Estimates, from a fitted model

Columns: ML-estimated band gap energy [eV]; ML-estimated formation enthalpy [eV/atom]
Rb4Zr5O12 = 4.84 -3.28
Ba2InGaSe5 = 2.25 -1.48
Bi3BSe0.04Te0.96O9 = 2.74 -1.52
RbAuCl3 = 1.70 -1.14
AlEu3As3 = 0.75 -1.29
GaCoO3 (P63cm) = 2.10 -1.79
MgCu2GeSe4 = 1.61 -0.59
Zn0.79Mg0.21S = 3.86 -1.19